These calculated values have been blurred a little, so none is exact.

In the approximate r2SCAN meta-GGA description of K dissolved in Ru at 400 K, the segregation energy at the most favorable site is about -2.60 eV.
In approximate r2SCAN meta-GGA, the segregation energy at the most favorable site associated with Mg in Rh at 600 K is about -0.49 eV.
For the segregation energy at the most favorable site of Li dissolved in Ag at 500 K, approximate r2SCAN meta-GGA yields about -0.1 eV.
Estimated segregation energy at the most favorable site for Pb solute in hcp Co at 850 K (approximate r2SCAN meta-GGA): -0.87 eV.
[approximate r2SCAN meta-GGA] The segregation energy at the most favorable site for Cu dissolved in Ru at 700 K is about -0.70 eV.
